Rough figures, taken from calculations and perturbed at random.

The conduction band lineup (HfSe₃ measured from ZrS₂) that approximate r2SCAN+rVV10 with HSE06 band edges assigns to HfSe3 on ZrS2 is 0.23 eV.
Within the approximate r2SCAN with HSE06 band edges approximation, the Schottky barrier height for electrons for the CuAl/InGaP₂(001) interface (remark: this method failed its lab check) takes the value 0.87 eV.
What does approximate hybrid DFT (HSE06) give for the complex binding energy (Fermi energy at the conduction band edge, energy released on pairing) of the Ge–Zn complex (Ge_Ga–Zn_Ga) in gallium(III) nitride? 0.6 eV.
What does approximate r2SCAN+rVV10 with HSE06 band edges give for the conduction band lineup (Te measured from Sr₄P₂O) of P3121 Te(10-10) on I4/mmm Sr4P2O(101)? about -1.29 eV.
Property: lowest energy found relative to the nearest-neighbour configuration for defects 5.68 Å apart in charge state 0; system: the In–P complex (In_Ge–P_Ge) in germanium; approximate DFT (r2SCAN) value: about 0.56 eV.
The value we adopt for the approximate PBE0 metastable ε(+/0) − E_v of a vacancy of In next to a vacancy of O in InGaZnO4 (P2/m, an ordered alloy) is 0.87 eV.
For the Ge/Si₀.₂₅Ge₀.₇₅(001) heterojunction with an interfacial Ge or Si atom replaced by In (1.59 x 10^14 cm^-2) (remark: the alloy is an ordered stand-in), the approximate hybrid DFT (HSE06) E(solute in Ge) − E(solute in Si₀.₂₅Ge₀.₇₅) is about -0.06 eV.
Turning to F migration by the interstitial mechanism in SiC (P63mc, 4H, charge +1), the approximate DFT (r2SCAN) upper-bound migration barrier for 3D percolation amounts to about 2.55 eV.
Question: For CaSb₂O₆(112̄0) on B(101̄1), what is the valence band lineup (CaSb₂O₆ measured from B) in approximate r2SCAN+rVV10 with HSE06 band edges? Answer: -3.53 eV.
The approximate hybrid DFT (HSE06) functional places the migration energy barrier along the [1 0 1] direction for Taᵢ migration in hafnium dioxide (P2₁/c, monoclinic, doubly positive, unpaired electrons: 1) at about 2.8 eV.
The acceptor ionization energy (0/−) that approximate hybrid DFT (HSE06) assigns to the Hf–Hf complex (Hf_Al–Hf_Al) in α-aluminium oxide (R3̄c) is about 6.5 eV.
Next is P-31c Ti3O(10-10) on R-3 ZnPdF6(01-12) (remark: this method failed a lab check: a barrier's change between two metals on one substrate), where approximate r2SCAN+rVV10 with HSE06 band edges puts the Schottky barrier height for electrons at about 0.6 eV.
As for H (interstitial) at the boundary between the GaP layer and the underlying Si(001) (1.69 x 10^14 cm^-2), the energy of an interstitial in bulk Si relative to the main interface site with approximate hybrid DFT (HSE06) comes out at about 0.11 eV.
In this work, the Schottky barrier height for electrons for the Ni(100)/LiF(100) interface (remark: this method failed a lab check: a barrier's change between two metals on one substrate) at the approximate r2SCAN+rVV10 with HSE06 band edges level is 6.2 eV.
The approximate hybrid DFT (HSE06) value of the complex binding energy (neutral pair from neutral constituents, energy released on pairing) for Ga on Mg's site next to Na on Mg's site in MgO (Fm-3m) is about 6.13 eV.
Using approximate r2SCAN+rVV10 with HSE06 band edges, we find that the conduction band lineup (MoSeTe measured from WSeS) for MoSeTe on WSeS is 0.4 eV.
For reference, the approximate PBE0 complex binding energy (Al_Hf′ + v_O• ⇌ (Al_Hf–v_O)×, energy released on pairing) for the Al–vacancy complex (Al_Hf–v_O) in hafnium dioxide (Pca2₁) is 0.87 eV.
